{"compound": "Be in Cu at 850 K", "method": "ML-r²SCAN", "free energy of segregation to grain boundaries [eV]": -0.40}
{"compound": "F in Cu at 500 K", "method": "ML-r²SCAN", "free energy of segregation to grain boundaries [eV]": -0.97}
{"compound": "cobalt containing dissolved oxygen at 650 kelvin", "method": "ML-r²SCAN", "free energy of segregation to grain boundaries [eV]": -1.02}
{"compound": "tungsten containing dissolved lithium at 800 kelvin", "method": "ML-r²SCAN", "free energy of segregation to grain boundaries [eV]": -0.81}
{"compound": "S in Ta at 550 K", "method": "ML-r²SCAN", "free energy of segregation to grain boundaries [eV]": -2.33}
{"compound": "iridium containing dissolved oxygen at 450 kelvin", "method": "ML-r²SCAN", "free energy of segregation to grain boundaries [eV]": -1.44}
{"compound": "gold containing dissolved mercury at 550 kelvin", "method": "ML-r²SCAN", "free energy of segregation to grain boundaries [eV]": -0.27}
{"compound": "Be in Cu at 400 K", "method": "ML-r²SCAN", "free energy of segregation to grain boundaries [eV]": -0.41}
{"compound": "molybdenum containing dissolved iodine at 700 kelvin", "method": "ML-r²SCAN", "free energy of segregation to grain boundaries [eV]": -1.72}
{"compound": "cobalt containing dissolved tin at 500 kelvin", "method": "ML-r²SCAN", "free energy of segregation to grain boundaries [eV]": -0.65}
{"compound": "silver containing dissolved bromine at 450 kelvin", "method": "ML-r²SCAN", "free energy of segregation to grain boundaries [eV]": -0.57}
{"compound": "Pd in Al at 850 K", "method": "ML-r²SCAN", "free energy of segregation to grain boundaries [eV]": -0.37}